Output of a DFT surrogate (not simulated directly).

Ca4Zn3In (R-3m); ML-r2SCAN meta-GGA; reflectance (650 nm): 52.3 %
Sr₂YHfP₄ (strontium yttrium hafnium phosphide) (P2/m); ML-r2SCAN meta-GGA; reflectance (650 nm): 36.7 %
Ba-La-Bi compound Ba₁₀La₅Bi₃ (P4/n); ML-r2SCAN meta-GGA; reflectance (650 nm): 46.9 %
Mo3Ru (P4/mmm); ML-r2SCAN meta-GGA; reflectance (650 nm): 65.7 %